Values estimated by a neural network for materials that may not exist.

triclinic ZnGa$_{2}$Te$_{2}$Se$_{2}$ (space group P1, triclinic)
functional: ML-r²SCAN
remark: without LO-TO splitting
highest-frequency Γ mode without LO–TO splitting: 239 1/cm

cubic Fe$_{3}$MnSe$_{4}$ (space group P$\bar{4}$3m, cubic)
functional: ML-r²SCAN
remark: without LO-TO splitting
highest-frequency Γ mode without LO–TO splitting: 266 1/cm

rhombohedral ZrTa$_{11}$RuPt (space group R3m, rhombohedral)
functional: ML-r²SCAN
remark: without LO-TO splitting
highest-frequency Γ mode without LO–TO splitting: 241 1/cm

cubic HfAsPH$_{2}$O$_{8}$ (space group P2$_{1}$3, cubic)
functional: ML-r²SCAN
remark: without LO-TO splitting
highest-frequency Γ mode without LO–TO splitting: 3260 1/cm

monoclinic GeTeF$_{6}$ (space group P2$_{1}$/c, monoclinic)
functional: ML-r²SCAN
remark: without LO-TO splitting
highest-frequency Γ mode without LO–TO splitting: 674 1/cm

monoclinic Cs$_{3}$In$_{2}$P$_{3}$ (space group Pc, monoclinic)
functional: ML-r²SCAN
remark: without LO-TO splitting
highest-frequency Γ mode without LO–TO splitting: 316 1/cm

triclinic LaZr$_{3}$SnAsO$_{11}$ (space group P$\bar{1}$, triclinic)
functional: ML-PBE0
remark: without LO-TO splitting
highest-frequency Γ mode without LO–TO splitting: 797 1/cm

GaVO4 (space group Pmn21)
functional: ML-r2SCAN+U
remark: without LO-TO splitting
highest-frequency Γ mode without LO–TO splitting: 936 1/cm